Estimated by a model fitted to DFT

According to ML-predicted HSE, Na on Al's site next to interstitial Be in wurtzite AlN in P63mc has a binding energy for (Na<sub>Al</sub>-Be<sub>i</sub>)<sup>+2</sup> from Na<sub>Al</sub><sup>0</sup> + Be<sub>i</sub><sup>+2</sup> (energy released on pairing) of 1.32 eV.
At the ML-HSE level, C on O's site next to interstitial Be in alpha-quartz SiO2 in P3221 shows a binding energy for E<sub>F</sub> at midgap (energy released on pairing) of 3.48 eV.
At the ML-predicted HSE level, the complex formed by N replacing P and Lu replacing In (N<sub>P</sub>–Lu<sub>In</sub>) in ZB InP shows a binding energy for (Lu<sub>In</sub>-N<sub>P</sub>)<sup>0</sup> from Lu<sub>In</sub><sup>0</sup> + N<sub>P</sub><sup>0</sup> (energy released on pairing) of 0.32 eV.
According to ML-predicted HSE, the complex formed by Mn in an interstitial position and Ge replacing Al (Mn<sub>i</sub>–Ge<sub>Al</sub>) in alpha-Al<sub>2</sub>O<sub>3</sub> in R-3c has a binding energy for (Ge<sub>Al</sub>-Mn<sub>i</sub>)<sup>-3</sup> from Ge<sub>Al</sub><sup>-2</sup> + Mn<sub>i</sub><sup>-1</sup> (energy released on pairing) of 1.03 eV.
At the ML-predicted HSE level, Sr on Zr's site next to Te on O's site in HfZrO4 in Pc (an ordered alloy) shows a binding energy for (Sr<sub>Zr</sub>-Te<sub>O</sub>)<sup>0</sup> from Sr<sub>Zr</sub><sup>-2</sup> + Te<sub>O</sub><sup>+2</sup> (energy released on pairing) of 1.44 eV.
At the ML-estimated HSE level, As on Si's site next to interstitial Co in diamond cubic Si in Fd-3m shows a binding energy for (As<sub>Si</sub>-Co<sub>i</sub>)<sup>+1</sup> from As<sub>Si</sub><sup>+1</sup> + Co<sub>i</sub><sup>0</sup> (energy released on pairing) of -0.08 eV.
At the ML-estimated HSE level, the complex formed by Cu in an interstitial position and Li replacing Zr (Cu<sub>i</sub>–Li<sub>Zr</sub>) in monoclinic ZrO<sub>2</sub> in P2<sub>1</sub>/c shows a binding energy for (Li<sub>Zr</sub>-Cu<sub>i</sub>)<sup>0</sup> from Li<sub>Zr</sub><sup>-2</sup> + Cu<sub>i</sub><sup>+2</sup> (energy released on pairing) of 2.57 eV.
According to estimated HSE, the complex formed by Fe in an interstitial position and P replacing N (Fe<sub>i</sub>–P<sub>N</sub>) in wurtzite GaN has a binding energy for (P<sub>N</sub>-Fe<sub>i</sub>)<sup>0</sup> from P<sub>N</sub><sup>0</sup> + Fe<sub>i</sub><sup>0</sup> (energy released on pairing) of 0.23 eV.
At the ML-estimated HSE level, Fe on Ga's site next to Si on As's site in zinc-blende GaAs in F-43m shows a binding energy for E<sub>F</sub> at the CBM (energy released on pairing) of -0.49 eV.
At the estimated HSE level, the complex formed by a F interstitial and Cl replacing F (F<sub>i</sub>–Cl<sub>F</sub>) in alpha-CaF<sub>2</sub> shows a binding energy for (Cl<sub>F</sub>-F<sub>i</sub>)<sup>-1</sup> from Cl<sub>F</sub><sup>0</sup> + F<sub>i</sub><sup>-1</sup> (energy released on pairing) of 0.56 eV.
According to ML-estimated HSE, K on Zn's site next to Sn on Ga's site in InGaZnO4 in P2/m (an ordered alloy) has a binding energy for E<sub>F</sub> at the CBM (energy released on pairing) of 0.33 eV.
According to surrogate HSE, the complex formed by Mo replacing Ga and Be replacing Ga (Mo<sub>Ga</sub>–Be<sub>Ga</sub>) in β-Ga<sub>2</sub>O<sub>3</sub> in C2/m has a binding energy for (Be<sub>Ga</sub>-Mo<sub>Ga</sub>)<sup>+1</sup> from Be<sub>Ga</sub><sup>-1</sup> + Mo<sub>Ga</sub><sup>+2</sup> (energy released on pairing) of 0.97 eV.
At the estimated HSE level, the complex formed by Sn replacing Ge and Si replacing Ge (Sn<sub>Ge</sub>–Si<sub>Ge</sub>) in alpha-quartz GeO<sub>2</sub> in P3<sub>1</sub>21 shows a binding energy for neutral pair from neutral constituents (energy released on pairing) of 0.05 eV.
According to ML-predicted HSE, the complex formed by Cr in an interstitial position and Nb replacing La (Cr<sub>i</sub>–Nb<sub>La</sub>) in hexagonal La<sub>2</sub>O<sub>3</sub> in P-3m1 has a binding energy for neutral pair from neutral constituents (energy released on pairing) of 1.09 eV.
At the ML-predicted HSE level, the complex formed by Na in an interstitial position and substitutional P (Na<sub>i</sub>–P<sub>Ge</sub>) in Ge-I shows a binding energy for neutral pair from neutral constituents (energy released on pairing) of 0.09 eV.
According to surrogate HSE, the complex formed by Re replacing Mo and I replacing S (Re<sub>Mo</sub>–I<sub>S</sub>) in 2H-MoS<sub>2</sub> in P6<sub>3</sub>/mmc has a binding energy for (I<sub>S</sub>-Re<sub>Mo</sub>)<sup>0</sup> from I<sub>S</sub><sup>+1</sup> + Re<sub>Mo</sub><sup>0</sup> + e⁻ (energy released on pairing) of 0.1 eV.
According to ML-estimated HSE, the complex formed by Mn replacing In and C replacing O (Mn<sub>In</sub>–C<sub>O</sub>) in bixbyite In<sub>2</sub>O<sub>3</sub> in Ia-3 has a binding energy for neutral pair from neutral constituents (energy released on pairing) of 1.08 eV.
According to surrogate HSE, Ag on Zn's site next to Cu on Zn's site in wurtzite ZnO in P63mc has a binding energy for neutral pair from neutral constituents (energy released on pairing) of 0.26 eV.
At the estimated HSE level, the complex formed by C on the Si site and Ag replacing Si (C<sub>Si</sub>–Ag<sub>Si</sub>) in 4H-SiC shows a binding energy for neutral pair from neutral constituents (energy released on pairing) of 0.67 eV.
According to surrogate HSE, the complex formed by Ti replacing Zr and Na replacing Si (Ti<sub>Zr</sub>–Na<sub>Si</sub>) in ZrSiO<sub>4</sub> in I4<sub>1</sub>/amd has a binding energy for (Na<sub>Si</sub>-Ti<sub>Zr</sub>)<sup>+2</sup> from Na<sub>Si</sub><sup>+2</sup> + Ti<sub>Zr</sub><sup>0</sup> (energy released on pairing) of 0.83 eV.
At the ML-predicted HSE level, the complex formed by Te replacing O and F replacing O (Te<sub>O</sub>–F<sub>O</sub>) in monoclinic HfO<sub>2</sub> in P2<sub>1</sub>/c shows a binding energy for Fermi level at the host's own trapped hole's level (energy released on pairing) of -1.6 eV.
According to estimated HSE, S on C's site next to interstitial N in C in Fd-3m has a binding energy for (S<sub>C</sub>-N<sub>i</sub>)<sup>0</sup> from S<sub>C</sub><sup>+1</sup> + N<sub>i</sub><sup>-1</sup> (energy released on pairing) of 3.22 eV.
At the ML-HSE level, the complex formed by Ni in an interstitial position and Ta replacing Si (Ni<sub>i</sub>–Ta<sub>Si</sub>) in sinoite (Si<sub>2</sub>N<sub>2</sub>O) shows a binding energy for (Ta<sub>Si</sub>-Ni<sub>i</sub>)<sup>+1</sup> from Ta<sub>Si</sub><sup>+1</sup> + Ni<sub>i</sub><sup>0</sup> (energy released on pairing) of 0.59 eV.
At the ML-estimated HSE level, the complex formed by Re replacing La and In replacing La (Re<sub>La</sub>–In<sub>La</sub>) in rhombohedral perovskite LaAlO<sub>3</sub> shows a binding energy for E<sub>F</sub> at the CBM (energy released on pairing) of 0.26 eV.